Note: every value here is a machine-learned estimate of the named method's result; none was calculated or measured. Some random noise has been added.

ML-estimated r²SCAN interface segregation energy for a single niobium interstitial at the junction of Ni3Sn4 and Si(111) (remark: an idealized interface): -1.54 eV.
For reference, the ML-estimated r²SCAN interfacial dopant segregation energy for the Zn_Ge substitutional defect at the Ge(111) face beneath a layer of Ni3Ge (Cu3Au type) (remark: an idealized interface) is -0.74 eV.
In ML-estimated r²SCAN, the interfacial segregation energy associated with sulfur on the Si sublattice at the buried interface of Ni3Ge-covered Si(110) (remark: an idealized interface) is about -2.4 eV.
In the ML-estimated r²SCAN description of interstitial sodium at the junction of ZrSi2 and Ge(100) (remark: an idealized interface), the bulk-to-interface segregation energy is -1.35 eV.
For a system consisting of carbon substituting for Si at the Hf2Ga3/Si(110) interface (remark: an idealized interface), the ML-estimated r²SCAN energy of segregation (dopant at the optimal interface site minus dopant in the semiconductor) is -1.5 eV.
The dopant segregation energy (best interface site relative to the semiconductor interior, negative if the interface is preferred) that ML-estimated r²SCAN assigns to amorphous Hf0.5Zr0.5O1.45N0.36 on Si(100) with an interstitial carbon atom at the interface (remark: an idealized interface; a learned potential made the glass) is -1.3 eV.
The table lists the ML-estimated r²SCAN minimum segregation energy (interface minus semiconductor interior, at the most favourable site) for the V5Si3 (relaxed from COD 1539602)/SiGe(100) heterointerface hosting beryllium substituting for Si (remark: an idealized interface) as -0.96 eV.
The interface segregation energy that ML-estimated r²SCAN assigns to interstitial cobalt at the plane of contact between WNi4 and Ge(111) (remark: an idealized interface) is about -1.66 eV.
The value we adopt for the ML-estimated r²SCAN interfacial segregation energy of the Mg_Si substitutional defect sitting between the NbPtSi film and the Si(100) surface (remark: an idealized interface) is about -2.9 eV.
Property: segregation energy (minimum dopant energy over interface sites minus its energy within the semiconductor); system: the amorphous Y0.9Hf0.1O1.55/SiGe3(001) interface with one copper atom in an interstitial position (remark: an idealized interface; a learned potential made the glass); ML-estimated r²SCAN value: -1.1 eV.
Going by ML-estimated r²SCAN, the interfacial segregation energy for an extra silver atom between lattice sites at the interface of Zr5Ge3 on SiGe(110) (remark: an idealized interface) should be -2.1 eV.
For one sulfur atom in place of a host Si atom located at the Si(110)/Yb boundary (remark: an idealized interface), ML-estimated r²SCAN gives the segregation energy (final minus initial energy as the dopant leaves the semiconductor interior for the best interface site) as -2.78 eV.
For the interface segregation energy for an interface between LaSi (FeB type) and SiGe(100) containing a single ruthenium interstitial (remark: an idealized interface), the ML-estimated r²SCAN value is -2.5 eV.
ML-estimated r²SCAN segregation energy (final minus initial energy as the dopant leaves the semiconductor interior for the best interface site) for VP4 on SiGe(100) with the nitrogen interstitial at the interface (remark: an idealized interface): -1.65 eV.
Modelling indium on the Si sublattice at the junction of W and Si(100) (remark: an idealized interface) with ML-estimated r²SCAN, one finds that the segregation energy (final minus initial energy as the dopant leaves the semiconductor interior for the best interface site) is -1.37 eV.
The ML-estimated r²SCAN number for the segregation energy (best interface site versus semiconductor bulk, negative values favour pile-up) of zinc substituting for Si at the interface that Si(111) forms with Y3Ge5 (remark: an idealized interface) is -1.3 eV.
